A fitted model's guesses for possibly hypothetical materials (not calculations)

We ran ML-r²SCAN on Ba3Cu2Ge4 (Im-3m) and found that its permittivity at 633 nm (ε2) is 11.

When La3InGaSi2 (Imm2) is calculated with ML-r²SCAN, the permittivity at 633 nm (ε2) is 17.

When GaPt7 (Fm-3m) is calculated with ML-r²SCAN, the permittivity at 633 nm (ε2) is 21.

When BiGe₂O₃Sc₆ (C2/m, #12) is calculated with ML-r²SCAN, the permittivity at 633 nm (ε2) is 14.

When Ag₉La₂Zn₃ (C222, #21) is calculated with ML-r²SCAN, the permittivity at 633 nm (ε2) is 16.

We ran ML-r²SCAN on CaInN₃Ta (P2₁/m, #11) and found that its permittivity at 633 nm (ε2) is 2.

When FeCo2GeN (P4/mmm) is calculated with ML-r²SCAN, the permittivity at 633 nm (ε2) is 22.

We ran ML-r²SCAN on La2Ni3RhY4 (P-4m2) and found that its permittivity at 633 nm (ε2) is 19.

We ran ML-r²SCAN on HfTc4In2 (I4/mmm) and found that its permittivity at 633 nm (ε2) is 29.

When As₃Sc₃Sr (P1, #1) is calculated with ML-r²SCAN, the permittivity at 633 nm (ε2) is 6.

We ran ML-r²SCAN on La₂Mg₃Sr (P4/mmm, #123) and found that its permittivity at 633 nm (ε2) is 15.

When Be₂Co₉Ir₃SiZn₆ (P6̄m2, #187) is calculated with ML-r²SCAN, the permittivity at 633 nm (ε2) is 23.

We ran ML-r²SCAN on La₂Ni₃SiW₄ (P4̄m2, #115) and found that its permittivity at 633 nm (ε2) is 25.

We ran ML-r²SCAN on Ag₂Au₉Mo (P4/mmm, #123) and found that its permittivity at 633 nm (ε2) is 16.

When Sb₃Se₂ (P3̄m1, #164) is calculated with ML-r2SCAN+rVV10, the permittivity at 633 nm (ε2) is 27.

We ran ML-r²SCAN on Al₉Co₄Ga₄Zn₃ (C2/m, #12) and found that its permittivity at 633 nm (ε2) is 30.